CaBiReO6 (P-421m) by ML-r²SCAN => predicted E_gap 2.33 eV
a-Sn₀.₆₅Ta₀.₃₅O₂.₁₇₅ by ML-r²SCAN with HSE06's shift (remark: a learned potential made the glass; this method failed a lab check) => predicted optical band gap Eg from the Tauc plot 3.56 eV
Ag3AuIn2(SO4)6 (P1) by ML-r²SCANh (remark: without LO-TO splitting) => ω_max(Γ) 1292 1/cm
Li10Au3Zn4MgAl2As10 (C222), (150) surface by ML-r²SCAN => E_surf 0.57 J/m^2
(101̄4) Al₂Zn₅PdRh₄ surface (R3̄m, No. 166) by ML-r²SCAN => WF 4.48 eV
orthorhombic tantalum(V) nitride (001) with a trigonal BaMg₂P₂(0001) overlayer by ML-r²SCAN+rVV10 with HSE06 band edges => valence-band offset (film minus the substrate) 0.81 eV
YB2 on Ge(110) by ML-r²SCAN with HSE06 band edges (remark: this method failed a lab check) => n-type SBH 0.54 eV
LaSe₂ (P2₁/c, No. 14) by ML-r²SCAN => static k value 26.2
(301) Ti₅NbBi₂ surface (I4/mmm, No. 139) by ML-DFT-LDA => E_surf 1.61 J/m^2
β-(AlₓIn₁₋ₓ)₂O₃ (x = 0.75)/β-AlₓIn₁₋ₓGaO₃ (x = 0.75) heterojunction grown on β-Al₁.₂₅Ga₀.₇₅O₃(001) by an ML model of a dielectric-dependent hybrid + spin-orbit coupling (remark: this method failed a lab check) => valence-band offset (first layer minus the second layer) -0.19 eV
Ta₇In (I4/mmm, No. 139) by ML-r²SCAN => predicted E_gap 0.00 eV
a-SiMgTiOxNy (Si:Mg:Ti = 70:24:6, O:N = 60:40) by ML-HSE (remark: a learned potential made the glass) => predicted gap with tail states 3.35 eV